| compound | method | remark | Vth shift [V] |
|---|---|---|---|
| amorphous SiO₂/HfO₂ stack with an oxide layer whose cations are 50% beryllium and 50% yttrium at a combined areal density of 3.6×10¹⁴ cm⁻² | ML-r2SCAN meta-GGA | a learned potential made the glass; this method failed a lab check; the HfO2 is largely crystalline | -0.192 |
| amorphous SiO2/HfO2 with an oxide layer of Pa, at 3.6×10¹⁴ cations/cm² | ML-r2SCAN meta-GGA | a learned potential made the glass; this method failed a lab check; the HfO2 is largely crystalline | -0.213 |
| amorphous SiO₂/HfO₂ interface with 10.9×10¹⁴ tin atoms per cm² added as an oxide layer | ML-r2SCAN meta-GGA | a learned potential made the glass; this method failed a lab check; the HfO2 is largely crystalline | -0.016 |
| amorphous SiO2/HfO2 with an oxide layer of 75% Sc and 25% Ba | ML-r2SCAN meta-GGA | a learned potential made the glass; this method failed a lab check; the HfO2 is largely crystalline | -0.560 |
| amorphous SiO2/HfO2 with an oxide layer of 50% Ag and 50% W | ML-r2SCAN meta-GGA | a learned potential made the glass; this method failed a lab check; the HfO2 is largely crystalline | -0.679 |
| amorphous SiO2/HfO2 with an oxide layer of 75% In and 25% Tl | ML-r2SCAN meta-GGA | a learned potential made the glass; this method failed a lab check; the HfO2 is largely crystalline | -0.507 |
| amorphous SiO₂/HfO₂ stack with an oxide layer whose cations are 75% polonium and 25% thallium | ML-r2SCAN meta-GGA | a learned potential made the glass; this method failed a lab check; the HfO2 is largely crystalline | -0.918 |
| amorphous SiO₂/HfO₂ stack with an oxide layer whose cations are 50% cerium and 50% radium at a combined areal density of 3.6×10¹⁴ cm⁻² | ML-r2SCAN meta-GGA | a learned potential made the glass; this method failed a lab check; the HfO2 is largely crystalline | -0.744 |
| amorphous SiO2/HfO2 with an oxide layer of 75% Ho and 25% Ti | ML-r2SCAN meta-GGA | a learned potential made the glass; this method failed a lab check; the HfO2 is largely crystalline | -0.246 |
| amorphous SiO₂/HfO₂ stack with an oxide layer whose cations are 75% protactinium and 25% gallium | ML-r2SCAN meta-GGA | a learned potential made the glass; this method failed a lab check; the HfO2 is largely crystalline | -0.133 |
| amorphous SiO₂/HfO₂ stack with an oxide layer whose cations are 75% radium and 25% strontium | ML-r2SCAN meta-GGA | a learned potential made the glass; this method failed a lab check; the HfO2 is largely crystalline | -1.187 |
| amorphous SiO₂/HfO₂ stack with an oxide layer whose cations are 50% phosphorus and 50% uranium | ML-r2SCAN meta-GGA | a learned potential made the glass; this method failed a lab check; the HfO2 is largely crystalline | -0.452 |
| amorphous SiO₂/HfO₂ stack with an oxide layer whose cations are 50% titanium and 50% uranium | ML-r2SCAN meta-GGA | a learned potential made the glass; this method failed a lab check; the HfO2 is largely crystalline | -0.208 |
| amorphous SiO₂/HfO₂ stack with an oxide layer whose cations are 75% tantalum and 25% holmium | ML-r2SCAN meta-GGA | a learned potential made the glass; this method failed a lab check; the HfO2 is largely crystalline | -0.132 |
| amorphous SiO2/HfO2 with an oxide layer of 50% Ta and 50% Tm | ML-r2SCAN meta-GGA | a learned potential made the glass; this method failed a lab check; the HfO2 is largely crystalline | -0.083 |
| amorphous SiO₂/HfO₂ stack with an oxide layer whose cations are 75% lithium and 25% gallium | ML-r2SCAN meta-GGA | a learned potential made the glass; this method failed a lab check; the HfO2 is largely crystalline | -0.702 |